# Approximate values from a learned model for possibly hypothetical materials (not simulated directly)

K2FeSe2F [P-3m1, #164]
functional: ML-r2SCAN meta-GGA
mean electron mass: 4.2 m_e

Ca2HoNbO6 [Fm-3m, #225]
functional: ML-r2SCAN meta-GGA
mean electron mass: 0.88 m_e

Rb2TlInCl4 [P2/m, #10]
functional: ML-r2SCAN+rVV10
mean electron mass: 0.60 m_e

C14H19Cl3O3 [P-1]
functional: ML-r2SCAN+rVV10
mean electron mass: 9.5 m_e

Ba2CdZnO2Se2 [P3m1, #156]
functional: ML-r2SCAN meta-GGA
mean electron mass: 0.246 m_e

HgTcF6 [P-1, #2], carriers: electrons
functional: ML-HSE06 with spin-orbit coupling where it matters
mean electron mass: 1.15 m_e

Ra8Bi4OF2 [P-1, #2]
functional: ML-r2SCAN+rVV10
mean electron mass: 0.254 m_e

CsLiBaH4 [P3, #143]
functional: ML-r2SCAN+rVV10
mean electron mass: 0.86 m_e

Ga2GdSe2Sb7 [C2/m, #12]
functional: ML-r2SCAN+rVV10
mean electron mass: 0.227 m_e

CaPtO3 [P21/m]
functional: ML-r2SCAN meta-GGA
mean electron mass: 1.94 m_e

Ca3ZnBr8 [C222]
functional: ML-r2SCAN+rVV10
mean electron mass: 0.52 m_e

NaLu(SeO4)2 [C2/m, #12]
functional: ML-r2SCAN meta-GGA
mean electron mass: 0.62 m_e

KBaB5O9 [P21/c]
functional: ML-r2SCAN meta-GGA
mean electron mass: 0.62 m_e

Pa2O4Te [R-3m]
functional: ML-r2SCAN meta-GGA
mean electron mass: 4.7 m_e

LaFe2Bi3O9 [Cmcm, #63]
functional: ML-r2SCAN meta-GGA
mean electron mass: 3.4 m_e

KZnAlF6 [Imma, #74]
functional: ML-r2SCAN meta-GGA
mean electron mass: 0.57 m_e

K4La3ScS8 [R-3m, #166]
functional: ML-r2SCAN+rVV10
mean electron mass: 0.83 m_e

TlYP2S6 [P21, #4]
functional: ML-r2SCAN+rVV10
mean electron mass: 1.57 m_e

C9H12O3S [P21, #4]
functional: ML-r2SCAN+rVV10
mean electron mass: 5.5 m_e

C12H10O4MnSe2 [P-1, #2]
functional: ML-r2SCAN+rVV10
mean electron mass: 5.0 m_e

MnV3HgO10 [P-1]
functional: ML-r2SCAN+U
mean electron mass: 7.4 m_e

CaGa2GeO6 [C2/c, #15]
functional: ML-r2SCAN meta-GGA
mean electron mass: 0.38 m_e

CaAl2O4 [Pnma]
functional: ML-r2SCAN meta-GGA
mean electron mass: 1.00 m_e

SrIn2TeS7 [P21/c, #14]
functional: ML-r2SCAN meta-GGA
mean electron mass: 1.14 m_e

Au2SrF8 [C2/m]
functional: ML-r2SCAN meta-GGA
mean electron mass: 2.50 m_e

palladium(II) fluoride [Pnnm, #58]
functional: ML-r2SCAN+rVV10
mean electron mass: 2.58 m_e

Rb6Ta3V2Br12O11 [C2/m, #12]
functional: ML-r2SCAN+rVV10
mean electron mass: 9.7 m_e

CuAlTeSe [I212121]
functional: ML-r2SCAN meta-GGA
mean electron mass: 0.172 m_e

Ba2HCl2F [P-4m2, #115]
functional: ML-r2SCAN+rVV10
mean electron mass: 0.68 m_e

Cd3SbBr2Cl [Pm]
functional: ML-r2SCAN+rVV10
mean electron mass: 0.208 m_e

La8Cu3O16 [P-1, #2]
functional: ML-r2SCAN meta-GGA
mean electron mass: 2.65 m_e

K2AgInCl6 [P21/c, #14]
functional: ML-r2SCAN+rVV10
mean electron mass: 0.47 m_e